crystal & symmetry & case & method & remark & result \\
\hline
amorphous silicon aluminum zirconium calcium oxynitride (Si0.54Al0.31Zr0.08Ca0.07O1.226N0.366) & - & - & ML-r2SCAN+rVV10 & a learned potential made the glass & modulus of elasticity 120 GPa \\
ZrH on ZnO(000-1) & - & - & ML-r2SCAN with HSE06 band edges & this method failed a lab check & Schottky barrier Φ_n 0.08 eV \\
Ag2TeO2 & P21212 & - & ML-r2SCAN+rVV10 & without LO-TO splitting & highest Γ-point phonon frequency 640 cm⁻¹ \\
amorphous Si81Al19 oxide & - & - & ML-hybrid DFT (HSE06) & a learned potential made the glass & estimated energy gap including band tails 6.12 eV \\
InGaAs2(110) with an Er3Si5 overlayer & - & - & ML-DFT (r2SCAN) & - & interface energy per unit area -0.05 J/m2 \\
ordered Mg0.8Cd0.2Se & I-4, #82 & (210) face & ML-DFT (r2SCAN) & - & ionisation energy 6.40 eV \\
Cs4ZnSnSb2Te2 & Pccm, #49 & - & ML-hybrid DFT (HSE06) & - & estimated E_gap 1.27 eV \\
NaLaMgWO6 & P21, #4 & (011) face & ML-DFT (r2SCAN) & - & ionisation energy 5.32 eV \\
Tc3W & Fm-3m, #225 & (110) face & ML-DFT (PBEsol) & - & electron work function 4.87 eV \\
amorphous aluminum boron oxynitride (Al0.65B0.35O0.947N0.368) & - & - & ML-r2SCAN with HSE06's shift & a learned potential made the glass; this method failed a lab check & estimated Tauc gap 5.29 eV \\
monoclinic PbTi3O7(100)/half-Heusler YPtSb(110) junction, coincidence cell 3 & - & - & ML-r2SCAN+rVV10 with HSE06 band edges & - & valence-band edge of the film above that of the substrate -2.91 eV \\
interface of SrHfxTi1−xO3 (x = 0.5) with BaxCa1−xTiO3 (x = 0.5) (substrate: PrScO3(001)) & - & - & an ML model of a dielectric-dependent hybrid with spin–orbit coupling & this method failed a lab check & valence-band edge of the first layer above that of the second layer -0.46 eV \\